Rough figures, taken from calculations and perturbed at random

We ran approximate r2SCAN meta-GGA on diffusion of interstitial vanadium in rutile TiO2 (P4_2/mnm) (+5 charge state) (remark: In r2SCAN a form with the displaced host atom further from the guest, or the host further rearranged, lies up to 0.3 eV below the lowest compact form) and found that its migration energy (Em) parallel to [0 0 1] is 0.04 eV.